Neural-network predictions for materials that may not exist.

With ML-r2SCAN + spin-orbit coupling, we obtain for CsH3O7SrV2 in #41 a valence-band spin-splitting energy of 0.04 meV.
With ML-r2SCAN + spin-orbit coupling, we obtain for H3I5K8 in #166 a valence-band spin-splitting energy of 0.00 meV.
With ML-r2SCAN + spin-orbit coupling, we obtain for CaCdSe2 in #1 a valence-band spin-splitting energy of 5.33 meV.
Calculations on Rb2FeICl3 in Amm2 with ML-r2SCAN + spin-orbit coupling yield a valence-band spin-splitting energy of 0.25 meV.
Calculations on Fr2NbO4Tl in #44 with ML-r2SCAN + spin-orbit coupling yield a valence-band spin-splitting energy of 8.61 meV.
Calculations on Rb2TeBr6 (rubidium hexabromotellurate) in #225 with ML-r2SCAN + spin-orbit coupling yield a valence-band spin-splitting energy of 0.00 meV.
Calculations on B10Ge9H16N2 in #5 with ML-r2SCAN + spin-orbit coupling yield a valence-band spin-splitting energy of 2.07 meV.
With ML-r2SCAN + spin-orbit coupling, we obtain for double perovskite Cs2F6InNa a valence-band spin-splitting energy of 0.00 meV.
With ML-r2SCAN + spin-orbit coupling, we obtain for Li3Nb4O12 in #1 a valence-band spin-splitting energy of 5.11 meV.
Calculations on BC2IO6 in #15 with ML-r2SCAN + spin-orbit coupling yield a valence-band spin-splitting energy of 0.00 meV.
Calculations on KBaUN3 in C2/c with ML-r2SCAN + spin-orbit coupling yield a valence-band spin-splitting energy of 0.00 meV.
With ML-r2SCAN + spin-orbit coupling, we obtain for C8H8Br2CuNO2 in #2 a valence-band spin-splitting energy of 0.01 meV.
Calculations on Ca3HfO9Si2 in #14 with ML-r2SCAN + spin-orbit coupling yield a valence-band spin-splitting energy of 0.00 meV.
Calculations on F6NaPdRb in #102 with ML-r2SCAN + spin-orbit coupling yield a valence-band spin-splitting energy of 0.02 meV.
With ML-r2SCAN + spin-orbit coupling, we obtain for Pa2O5 in P63/mmc a valence-band spin-splitting energy of 0.00 meV.
With ML-r2SCAN + spin-orbit coupling, we obtain for O6Pb2Ti in #15 a valence-band spin-splitting energy of 0.00 meV.
With ML-r2SCAN + spin-orbit coupling, we obtain for AuGaO3 in #11 a valence-band spin-splitting energy of 0.00 meV.
With ML-r2SCAN + spin-orbit coupling, we obtain for Cl5P4S6Ta in #2 a valence-band spin-splitting energy of 0.00 meV.
Calculations on KSe (dipotassium diselenide) in #187 with ML-r2SCAN + spin-orbit coupling yield a valence-band spin-splitting energy of 0.01 meV.
With ML-r2SCAN + spin-orbit coupling, we obtain for S8Si2SrY2 in #9 a valence-band spin-splitting energy of 5.51 meV.
With ML-r2SCAN + spin-orbit coupling, we obtain for ZnMoN2 in P63/mmc a valence-band spin-splitting energy of 0.00 meV.
Calculations on As22Ba13Ge6Sn8 in #121 with ML-r2SCAN + spin-orbit coupling yield a valence-band spin-splitting energy of 3.97 meV.
Calculations on B13H22F2O in P-1 with ML-r2SCAN + spin-orbit coupling yield a valence-band spin-splitting energy of 0.00 meV.
With ML-r2SCAN + spin-orbit coupling, we obtain for ZnCrO4 (zinc chromate) in #82 a valence-band spin-splitting energy of 0.02 meV.
Calculations on Cs2Ga2Si3O10 in Fdd2 with ML-r2SCAN + spin-orbit coupling yield a valence-band spin-splitting energy of 0.09 meV.
Calculations on F3Rb in #63 with ML-r2SCAN + spin-orbit coupling yield a valence-band spin-splitting energy of 0.00 meV.
Calculations on NaIn2SbO6 in R-3 with ML-r2SCAN + spin-orbit coupling yield a valence-band spin-splitting energy of 0.00 meV.
Calculations on Mg2ZnTe3 in Cc with ML-r2SCAN + spin-orbit coupling yield a valence-band spin-splitting energy of 0.00 meV.
Calculations on Ba3HfSe5 in C2/c with ML-r2SCAN + spin-orbit coupling yield a valence-band spin-splitting energy of 0.00 meV.
Calculations on Be3Cs2S4 in #72 with ML-r2SCAN + spin-orbit coupling yield a valence-band spin-splitting energy of 0.00 meV.
With ML-r2SCAN + spin-orbit coupling, we obtain for Na2NbO6Ta in #146 a valence-band spin-splitting energy of 9.59 meV.
Calculations on K2O7Pb2Si2 in #164 with ML-r2SCAN + spin-orbit coupling yield a valence-band spin-splitting energy of 0.00 meV.